Surrogate-model predictions

[ML-predicted r2SCAN+rVV10] Pm-3m YPd3(100) on P63/mmc LaSeF(10-10) (remark: this method failed a lab check: work of separation): work of separation = 1.1 J/m²
[ML-predicted r2SCAN+rVV10] NaBr(100) [Fm-3m] on LiI(110) [Fm-3m]: work of separation = 0.24 J/m²
[ML-predicted r2SCAN+rVV10] Sr(001) on TiSi2(001) (C49 structure) (remark: this method has passed no lab check, and failed one on pairs that react): work of separation = 1.43 J/m²
[ML-predicted r2SCAN+rVV10] TbAs(100) [Fm-3m] on BaHI(001) [P4/nmm] (remark: this method failed a lab check: work of separation): work of separation = 0.3 J/m²
[ML-predicted r2SCAN+rVV10] BaPd(010) [Cmcm] on Cr3C2(001) [Pnma]: work of separation = 1.46 J/m²
[ML-predicted r2SCAN+rVV10] TiRe(111) [Pm-3m] on ZnS(111)A [F-43m] (remark: this method failed a lab check: work of separation): work of separation = 2.69 J/m²
[ML-predicted r2SCAN+rVV10] Pm-3n Nb3Pt(111) on I41/amd CaCrO4(100) (remark: this method failed a lab check: work of separation): work of separation = 3.2 J/m²
[ML-predicted r2SCAN+rVV10] TaC(100) [Fm-3m] on LaNbO4(110) [C2/c] (remark: this method failed a lab check: work of separation): work of separation = 1.01 J/m²
[ML-predicted r2SCAN+rVV10] Al(100) [Fm-3m] on SrTl(110) [Pm-3m]: work of separation = 1.53 J/m²
[ML-predicted r2SCAN+rVV10] YNiSb(110) [F-43m] on AlP(110) [F-43m]: work of separation = 1.46 J/m²
[ML-predicted r2SCAN+rVV10] IrSi(101) [Pnma] on Nb(100) [Im-3m]: work of separation = 4.4 J/m²
[ML-predicted r2SCAN+rVV10] VTc(111) [Pm-3m] on SrPd5(10-10) [P6/mmm]: work of separation = 4.46 J/m²
[ML-predicted r2SCAN+rVV10] Cmc21 K2S3(100) on Pnma Ca2Si(011): work of separation = 1.62 J/m²
[ML-predicted r2SCAN+rVV10] TiB2(0001) [P6/mmm] on HoTl(111) [Pm-3m]: work of separation = 3.87 J/m²
[ML-predicted r2SCAN+rVV10] P63/mmc PdTe(10-10) on I4/m Ti5Se4(100): work of separation = 1.09 J/m²
[ML-predicted r2SCAN+rVV10] Zr(0001) [P63/mmc] on ZnGa2O4(111) [Fd-3m] (remark: this method failed a lab check: work of separation): work of separation = 3.96 J/m²
[ML-predicted r2SCAN+rVV10] R-3c Zr3O(11-23) on Pbam Y4C5(010): work of separation = 3.5 J/m²
[ML-predicted r2SCAN+rVV10] NbPd3(112) [I4/mmm] on Al2O3(0001) [R-3c] (remark: this method failed a lab check: work of separation): work of separation = 1.72 J/m²
[ML-predicted r2SCAN+rVV10] Co2FeAl(110) [Fm-3m] on SrSnO3(001) [Pnma] (remark: this method failed a lab check: work of separation): work of separation = 2.24 J/m²
[ML-predicted r2SCAN+rVV10] Nb3B4(001) [Immm] on ZnS(110) [F-43m] (remark: this method failed a lab check: work of separation): work of separation = 2.25 J/m²
[ML-predicted r2SCAN+rVV10] KLaO2(10-14) [R-3m] on ZnF2(100) [P42/mnm]: work of separation = 0.66 J/m²
[ML-predicted r2SCAN+rVV10] Ir3Si(110) [I4/mcm] on Bi2TeO6(010) [Cmce] (remark: this method failed a lab check: work of separation): work of separation = 2.77 J/m²
[ML-predicted r2SCAN+rVV10] Co2MnGe(110) [Fm-3m] on Ir(110) [Fm-3m]: work of separation = 5.09 J/m²
[ML-predicted r2SCAN+rVV10] ZrMo2(111) [Fd-3m] on ScGe(010) [Cmcm]: work of separation = 3.45 J/m²
[ML-predicted r2SCAN+rVV10] Zr(10-10) [P63/mmc] on CaMoO4(101) [I41/a] (remark: this method failed a lab check: work of separation): work of separation = 1.95 J/m²
[ML-predicted r2SCAN+rVV10] Al(110) [Fm-3m] on YPd3(110) [Pm-3m]: work of separation = 4.33 J/m²
[ML-predicted r2SCAN+rVV10] I-42d ZnSnSb2(110) on P-4m2 InGaSb2(100) [zincblende (110)]: work of separation = 1.29 J/m²
[ML-predicted r2SCAN+rVV10] TiN(100) [Fm-3m] on PaAs(100) [Fm-3m]: work of separation = 1.45 J/m²
[ML-predicted r2SCAN+rVV10] P63/mmc Zr(0001) on I4/mmm ZrH2(101): work of separation = 2.73 J/m²
[ML-predicted r2SCAN+rVV10] I4/m Ta4N5(001) on Im-3m Mo(100): work of separation = 4.33 J/m²
[ML-predicted r2SCAN+rVV10] LaMg3(110) [Fm-3m] on TbMg(110) [Pm-3m]: work of separation = 1.8 J/m²
[ML-predicted r2SCAN+rVV10] Cr3C2(001) [Pnma] on PdGe(011) [Pnma]: work of separation = 2.8 J/m²